ML-r2SCAN+rVV10 predicts that Os(0001) on Y2Si2O7(110) (thortveitite structure) (remark: this method failed a lab check) has an ideal work of separation of 1.2 J/m².
ML-r2SCAN+rVV10 predicts that Rh(001) deposited on TaN-terminated TaN(0001) (ε-TaN type) (remark: this method failed a lab check) has an ideal work of separation of 3.3 J/m².
ML-r2SCAN+rVV10 gives CuZn(110) deposited on Si-terminated X1 oxyorthosilicate-type La₂SiO₅(010) (remark: this method failed a lab check) an ideal work of separation of 0.8 J/m².
ML-r2SCAN+rVV10 predicts that Nb(110) deposited on C(001) (diamond type) (remark: this method failed a lab check) has an ideal work of separation of 4.4 J/m².
ML-r2SCAN+rVV10 predicts that CuAu(101) deposited on SiO₂(0001) (quartz type) (remark: this method failed a lab check) has an ideal work of separation of 0.3 J/m².
ML-r2SCAN+rVV10 predicts that Os(0001) on Sr-ended SrZrO3(101) (orthorhombic perovskite structure) (remark: this method failed a lab check) has an ideal work of separation of 1.0 J/m².
ML-r2SCAN+rVV10 gives Ni(001) deposited on CrB-type YSi(111) (remark: this method failed a lab check) an ideal work of separation of 3.6 J/m².
ML-r2SCAN+rVV10 gives Ag(111) deposited on Ca-terminated orthorhombic perovskite-type CaSnO₃(010) (remark: this method failed a lab check) an ideal work of separation of 0.7 J/m².
ML-r2SCAN+rVV10 gives Ga(010) deposited on Mo-terminated CuAl2-type Mo₂B(001) (remark: this method failed a lab check) an ideal work of separation of 3.6 J/m².
ML-r2SCAN+rVV10 predicts that Pd(001) deposited on ζ-Fe2N-type Mo₂C(111) (remark: this method failed a lab check) has an ideal work of separation of 4.0 J/m².
ML-r2SCAN+rVV10 predicts that Ce(001) deposited on SiO₂(001) (α-cristobalite type) (remark: this method failed a lab check) has an ideal work of separation of 2.6 J/m².
ML-r2SCAN+rVV10 gives Na(110) deposited on Ti-terminated 312 MAX-type Ti₃AlC₂(0001) (remark: this method failed a lab check) an ideal work of separation of 1.4 J/m².
ML-r2SCAN+rVV10 predicts that CuPd(110) on Ni2Si(101) (Co2Si structure) (remark: this method failed a lab check) has an ideal work of separation of 3.7 J/m².
ML-r2SCAN+rVV10 gives Pt(001) deposited on rhombohedral MoB2-type MoB₂(011̄2) (remark: this method failed a lab check) an ideal work of separation of 4.6 J/m².
ML-r2SCAN+rVV10 gives Sn(100) deposited on calcite-type MgCO₃(101̄4) (remark: this method failed a lab check) an ideal work of separation of 0.3 J/m².
ML-r2SCAN+rVV10 gives Al(001) on LiYF4(101) (scheelite structure) (remark: this method failed a lab check) an ideal work of separation of 0.3 J/m².
ML-r2SCAN+rVV10 gives Au(111) deposited on rutile-type MgF₂(100) (remark: this method failed a lab check) an ideal work of separation of 0.3 J/m².
ML-r2SCAN+rVV10 predicts that In(101) on BaO-ended BaTiO3(001) (cubic perovskite structure) (remark: this method failed a lab check) has an ideal work of separation of 0.6 J/m².
ML-r2SCAN+rVV10 predicts that Sr(001) deposited on orthorhombic perovskite-type CaZrO₃(001) (remark: this method failed a lab check) has an ideal work of separation of 0.9 J/m².
ML-r2SCAN+rVV10 gives Be(0001) deposited on TiO₂(001) (brookite type) (remark: this method failed a lab check) an ideal work of separation of 1.1 J/m².
ML-r2SCAN+rVV10 gives CuZn(110) on MgB-ended MgB2(10−14) (aluminium diboride structure) (remark: this method failed a lab check) an ideal work of separation of 2.2 J/m².
ML-r2SCAN+rVV10 predicts that Ca(001) deposited on rock salt-type TiC(110) (remark: this method failed a lab check) has an ideal work of separation of 2.6 J/m².
ML-r2SCAN+rVV10 predicts that NiAl(110) on N-ended MoN(11−20) (δ-MoN structure) (remark: this method failed a lab check) has an ideal work of separation of 1.8 J/m².
ML-r2SCAN+rVV10 gives Hf(0001) deposited on pseudobrookite-type Ta₃N₅(011) (remark: this method failed a lab check) an ideal work of separation of 3.3 J/m².
ML-r2SCAN+rVV10 predicts that Cu(001) deposited on rutile-type MgF₂(110) (remark: this method failed a lab check) has an ideal work of separation of 0.6 J/m².
ML-r2SCAN+rVV10 predicts that Bi(0001) on MgF2(110) (rutile structure) (remark: this method failed a lab check) has an ideal work of separation of 0.3 J/m².
ML-r2SCAN+rVV10 predicts that Pd(111) deposited on Ti-terminated aluminium diboride-type TiB₂(0001) (remark: this method failed a lab check) has an ideal work of separation of 5.7 J/m².
ML-r2SCAN+rVV10 gives Co(0001) deposited on Mo-terminated A15-type Mo₃Si(001) (remark: this method failed a lab check) an ideal work of separation of 4.0 J/m².
ML-r2SCAN+rVV10 predicts that Pt(111) on B-ended ScB2(0001) (aluminium diboride structure) (remark: this method failed a lab check) has an ideal work of separation of 4.8 J/m².
ML-r2SCAN+rVV10 predicts that K(110) deposited on Ta-terminated TaN(101̄2) (tungsten carbide type) (remark: this method failed a lab check) has an ideal work of separation of 1.1 J/m².
ML-r2SCAN+rVV10 gives Cu₃Au(111) deposited on zircon-type HfSiO₄(100) (remark: this method failed a lab check) an ideal work of separation of 0.8 J/m².
ML-r2SCAN+rVV10 gives Ti(0001) deposited on B-terminated aluminium diboride-type ZrB₂(0001) (remark: this method failed a lab check) an ideal work of separation of 6.6 J/m².